At the ML-r2SCAN level, ZnW$_{31}$ in Fm$\bar{3}$m, cubic shows a shear modulus of 156 GPa.
At the ML-r2SCAN level, W3Ge in P4/mmm shows a shear modulus of 140 GPa.
At the ML-r2SCAN level, Mg2Pd9Ag in P4/mmm shows a shear modulus of 43.9 GPa.
According to ML-r2SCAN, Sr$_2$AgInAsNH$_2$ in Pmna, orthorhombic has a shear modulus of 30.1 GPa.
At the ML-r²SCAN+rVV10 level, MgCoNiB$_{12}$ in Pnma, orthorhombic shows a shear modulus of 153 GPa.
According to ML-r²SCAN+rVV10, Pb2TiSe4 in Pbam has a shear modulus of 16.2 GPa.
At the ML-r²SCAN+rVV10 level, ordered PtS$_{0.5}$Se$_{1.5}$ in C2/m, monoclinic shows a shear modulus of 24.6 GPa.
At the ML-r2SCAN level, Ra$_2$PtZrO$_6$ in Fm$\bar{3}$m, cubic shows a shear modulus of 95 GPa.
At the ML-r2SCAN level, KCoTiO$_4$ in P$\bar{1}$, triclinic shows a shear modulus of 30.4 GPa.
According to ML-r2SCAN, AcRhPO in P4/nmm, tetragonal has a shear modulus of 52 GPa.
At the ML-r²SCAN+rVV10 level, HfSc5AgO2 in Cm shows a shear modulus of 55 GPa.
At the ML-r2SCAN level, CsKGa$_2$TaO$_5$(AsO$_4$) in P$\bar{1}$, triclinic shows a shear modulus of 24.2 GPa.
According to ML-r2SCAN, Nb$_3$Pt$_4$Ga$_2$ in C2/m, monoclinic has a shear modulus of 81 GPa.
At the ML-r2SCAN level, Hf$_4$MgPd$_3$ in Immm, orthorhombic shows a shear modulus of 39.8 GPa.
According to ML-r2SCAN, Nb2Ru3Ga in P4/mmm has a shear modulus of 81 GPa.
According to ML-r2SCAN, Ti$_4$VSnSb$_2$ in I4/mcm, tetragonal has a shear modulus of 63 GPa.
At the ML-r2SCAN level, Sr$_2$Ag$_2$F$_7$ in C2/m, monoclinic shows a shear modulus of 16.0 GPa.
According to ML-r2SCAN, Tl$_2$AlF$_5$ in Immm, orthorhombic has a shear modulus of 14.6 GPa.
At the ML-r2SCAN level, Sr6HfWN4 in P4/nmm shows a shear modulus of 21.2 GPa.
According to ML-r2SCAN, Zr$_6$Tl$_2$O in Fm$\bar{3}$m, cubic has a shear modulus of 39.0 GPa.
At the ML-r²SCAN+U level, Ba$_6$Mg$_2$MnTiMo$_2$O$_{18}$ in I4/mmm, tetragonal shows a shear modulus of 86 GPa.
At the ML-r2SCAN level, LaTh$_{12}$Pa$_3$As$_8$C$_8$ in R$\bar{3}$m, rhombohedral shows a shear modulus of 67 GPa.
At the ML-r2SCAN level, Y$_2$ScAlSiSn in Cmm2, orthorhombic shows a shear modulus of 52 GPa.
At the ML-r2SCAN level, Yb$_6$Co$_2$Si$_6$Te$_3$ in P$\bar{3}$m1, trigonal shows a shear modulus of 44.5 GPa.